Machine-learning estimates, not calculations

Within ML-estimated HSE06, the P_O substitutional defect adjacent to the Sr-on-Zr substitution in monoclinic ZrO2 (remark: shallow levels aren't counted) is found to have a transition level for +1/0 relative to the VBM of 2.91 eV.